Neural-network predictions for real and hypothetical materials:

ML-r2SCAN+rVV10 run on P3_121 Te (10-10) on top of P4/nmm BaHfN2 (001), coincidence cell 2 (remark: this method failed a lab check) finished: work of separation = 0.81 J/m²
ML-r2SCAN+rVV10 run on C8H12SrNO4Te (P-1) finished: hole mass = 6.8 m_e
ML-r2SCAN meta-GGA run on Rh3InSrSe2 (R-3m) (remark: without LO-TO splitting) finished: highest zone-center phonon = 278 cm⁻¹
ML-r2SCAN and r2SCAN+rVV10 run on orthorhombic BaTe4Y2 (Imma, no. 74) finished: static dielectric constant = 14.9
ML-r2SCAN meta-GGA run on melt-quenched amorphous iron-boron-tellurium (71 at.% Fe, 19 at.% B and 10 at.% Te) (remark: a learned potential made the glass; the modulus is about 15% above a fully relaxed glass's) finished: Young's modulus = 125 GPa
ML-r2SCAN+rVV10 with HSE06 band edges run on Im-3m Mo (100) on P2_1/m HfS3 (001) (remark: this method failed a lab check) finished: electron barrier = 0.10 eV
ML-r2SCAN+rVV10 run on 1L-SnO in contact with Ti (0001) finished: unrelaxed work of separation = 1.74 J/m²
ML-r2SCAN meta-GGA run on Ca2MnN3 (P-1) (remark: without LO-TO splitting) finished: highest zone-center phonon = 860 cm⁻¹
ML-r2SCAN+rVV10 run on 1L-PdSe2 in contact with NiSi2 (111) finished: unrelaxed work of separation = 1.84 J/m²
ML-r2SCAN meta-GGA run on amorphous tungsten-nickel-titanium (46 at.% W, 29 at.% Ni and 25 at.% Ti) (remark: a learned potential made the glass; the modulus is about 15% above a fully relaxed glass's) finished: Young's modulus = 157 GPa
ML-HSE06 + spin-orbit coupling run on Si0.96875Sn0.03125/Si0.9375Ge0.0625 heterojunction on a (001) Si substrate (remark: this method failed a lab check) finished: electron barrier from the first layer into the second = 0.03 eV
ML-r2SCAN meta-GGA run on Na4PdO4 (P-1) (remark: without LO-TO splitting) finished: highest zone-center phonon = 600 cm⁻¹